Estimates for ideal, clean interfaces

We ran estimated r2SCAN+rVV10 on a film of NiB(110) on Co2FeAl(100) and found that its interfacial work of separation is 4.2 J/m².
When a film of PtAl(110) on YB6(110) is calculated with estimated r2SCAN+rVV10, the interfacial work of separation is 3.15 J/m².
When a film of PtSb(10-11) on Bi2O2Te(101) is calculated with estimated r2SCAN+rVV10 (remark: this method failed a lab check: work of separation), the interfacial work of separation is 1.34 J/m².
We ran estimated r2SCAN+rVV10 on a film of Ni3B(001) on VNi3(112) and found that its interfacial work of separation is 5.27 J/m².